Estimates for ideal, clean interfaces

{"compound": "YRh2(100)/BaAg5(11-21) stack", "method": "ML-estimated r2SCAN+rVV10", "work of separation per unit area [J m-2]": 2.4}
{"compound": "SmRh(110)/monoclinic MoO2(10-1) stack", "method": "ML-estimated r2SCAN+rVV10", "work of separation per unit area [J m-2]": 2.6}
{"compound": "NbRh3(110)/Zr5Ge3(10-10) stack", "method": "ML-estimated r2SCAN+rVV10", "work of separation per unit area [J m-2]": 4.9}
{"compound": "PtP2(110)/Si(100) stack", "method": "ML-estimated r2SCAN+rVV10", "work of separation per unit area [J m-2]": 2.4}
{"compound": "Pt3Si(11-1)/SrCaGe(001) stack", "method": "ML-estimated r2SCAN+rVV10", "remark": "this method failed a lab check: work of separation", "work of separation per unit area [J m-2]": 2.4}
{"compound": "Fm-3m ThGe(100) on P-62m TaN(11-20)", "method": "ML-estimated r2SCAN+rVV10", "work of separation per unit area [J m-2]": 2}
{"compound": "TiC(100)/AgInTe2(110) stack", "method": "ML-estimated r2SCAN+rVV10", "remark": "this method failed a lab check: work of separation", "work of separation per unit area [J m-2]": 0.8}
{"compound": "Ti5Si4(001)/Ba2ZrO4(001) stack", "method": "ML-estimated r2SCAN+rVV10", "remark": "this method failed a lab check: work of separation", "work of separation per unit area [J m-2]": 1.4}
{"compound": "Fm-3m ScSb(100) on Pm-3m BaMoO3(111)", "method": "ML-estimated r2SCAN+rVV10", "work of separation per unit area [J m-2]": 1.9}
{"compound": "R-3m Sb(0001) on R-3 CaPdF6(01-12)", "method": "ML-estimated r2SCAN+rVV10", "remark": "this method failed a lab check: work of separation", "work of separation per unit area [J m-2]": 0.7}
{"compound": "Ta2Te3(20-1)/BaTe(100) stack", "method": "ML-estimated r2SCAN+rVV10", "remark": "this method failed a lab check: work of separation", "work of separation per unit area [J m-2]": 0.4}
{"compound": "I-42m Cu2ZnGeSe4(103) on Pm-3m CsCl(110)", "method": "ML-estimated r2SCAN+rVV10", "work of separation per unit area [J m-2]": 0.3}
{"compound": "HfSi(110)/GdTaO4(001) stack", "method": "ML-estimated r2SCAN+rVV10", "remark": "this method failed a lab check: work of separation", "work of separation per unit area [J m-2]": 1.2}
{"compound": "V3B4(110)/Mo3B2(100) stack", "method": "ML-estimated r2SCAN+rVV10", "work of separation per unit area [J m-2]": 4.8}
{"compound": "Ce(001) on MoN(10−10) (δ-MoN structure)", "method": "ML-estimated r2SCAN+rVV10", "remark": "this method has passed no lab check, and failed one on pairs that react", "interface separation energy [J m-2]": 3.2}
{"compound": "Cu(111) in contact with B-terminated AlB2(0001) (aluminium diboride structure)", "method": "ML-estimated r2SCAN+rVV10", "remark": "this method has passed no lab check, and failed one on pairs that react", "interface separation energy [J m-2]": 3.2}
{"compound": "I41/amd Sn(100) on P21/c As2S3(010)", "method": "ML-estimated r2SCAN+rVV10", "remark": "this method failed a lab check: work of separation", "work of separation per unit area [J m-2]": 0.3}
{"compound": "Cu2HgSiTe4(001)/CaSe(100) stack", "method": "ML-estimated r2SCAN+rVV10", "work of separation per unit area [J m-2]": 0.6}
{"compound": "Zr5Si3(10-10)/CoB(210) stack", "method": "ML-estimated r2SCAN+rVV10", "work of separation per unit area [J m-2]": 4}
{"compound": "LaNi2(100)/MgCu2(110) stack", "method": "ML-estimated r2SCAN+rVV10", "work of separation per unit area [J m-2]": 2.9}
{"compound": "Ti(0001) on TiO2-ended SrTiO3(001) (cubic perovskite structure)", "method": "ML-estimated r2SCAN+rVV10", "remark": "this method failed a lab check: a work of adhesion's change between two substrates", "interface separation energy [J m-2]": 3.3}
{"compound": "Fd-3m LaNi2(111) on Fm-3m BaF2(111)", "method": "ML-estimated r2SCAN+rVV10", "remark": "this method failed a lab check: work of separation", "work of separation per unit area [J m-2]": 0.7}
{"compound": "ZrTe3(001)/tetragonal YSi2(101) stack", "method": "ML-estimated r2SCAN+rVV10", "work of separation per unit area [J m-2]": 1}
{"compound": "Ta(110)/TaNi3(010) stack", "method": "ML-estimated r2SCAN+rVV10", "work of separation per unit area [J m-2]": 5.2}
{"compound": "Nb6C5(110)/HfRu(110) stack", "method": "ML-estimated r2SCAN+rVV10", "work of separation per unit area [J m-2]": 3.7}
{"compound": "Zn(0001)/Pt(111) stack", "method": "ML-estimated r2SCAN+rVV10", "work of separation per unit area [J m-2]": 3.4}
{"compound": "Sr(001) in contact with CaTiO3(001) (orthorhombic perovskite structure)", "method": "ML-estimated r2SCAN+rVV10", "remark": "this method failed a lab check: a work of adhesion's change between two substrates", "interface separation energy [J m-2]": 1}
{"compound": "Pm-3m TbMg(100) on I-42d CuGaSe2(101)", "method": "ML-estimated r2SCAN+rVV10", "remark": "this method failed a lab check: work of separation", "work of separation per unit area [J m-2]": 2.8}
{"compound": "MoSi2(110)/Nb3Sn(100) stack", "method": "ML-estimated r2SCAN+rVV10", "work of separation per unit area [J m-2]": 3.5}
{"compound": "NbSi2(0001)/Al(111) stack", "method": "ML-estimated r2SCAN+rVV10", "work of separation per unit area [J m-2]": 3.1}
{"compound": "ZrRu(100)/BPO4(100) stack", "method": "ML-estimated r2SCAN+rVV10", "remark": "this method failed a lab check: work of separation", "work of separation per unit area [J m-2]": 1.6}
{"compound": "F-43m InAs(100) on R-3m KBiS2(10-14)", "method": "ML-estimated r2SCAN+rVV10", "work of separation per unit area [J m-2]": 0.7}